Approximate values from a learned model for materials that may not exist.

We ran ML-r2SCAN+rVV10 on a P42/mnm RuO2(101)/Pnma NiGe(001) stack (remark: this method failed a lab check) and found that its work of separation is 1.8 J/m2.

When non-crystalline magnesium hafnium gallium oxide (Mg0.65Hf0.27Ga0.08O1.31) is calculated with ML-r2SCAN+rVV10 (remark: a learned potential made the glass), the density is 5.5 g cm⁻³.

When the (211) surface of CdInAlSiAs4 [I-4] is calculated with ML-r2SCAN+rVV10, the surface energy γ is 0.9 J/m2.

When the (100) surface of Th2Mn2C3 [C2/m] is calculated with ML-RPBE, the N adsorption energy (RPBE) is -1.4 eV.

We ran ML-r2SCAN meta-GGA on ScMnCu4Zn2 [P4/mmm] and found that its plasma frequency ω_p is 4.7 eV.

We ran ML-r2SCAN+rVV10 on the (301) facet of Sb8Ir [I4/mmm] and found that its work function φ is 4.4 eV.

When PbSb2O6-type manganese antimonate is calculated with ML-r2SCAN+U and HSE06, the ε_inf is 3.7.

When VAu2/AlAs(001) is calculated with ML-r2SCAN with HSE06 band edges (remark: this method failed a lab check), the Schottky barrier height for electrons is 1.0 eV.

We ran ML-r2SCAN meta-GGA on AgTc(SO4)2 [P-1] and found that its effective mass of holes is 8 m0.

When Fe-1212 (Sr2YCu2FeO7) [Ima2] is calculated with ML-r2SCAN+U and HSE06, the ε_inf is 4.6.

We ran ML-r2SCAN meta-GGA on MgCu4Si2 [R-3m] and found that its predicted band gap is 0.0 eV.

When MoPt2Si3/GaAs(110) is calculated with ML-r2SCAN with HSE06 band edges (remark: this method failed a lab check), the Schottky barrier height for electrons is 0.7 eV.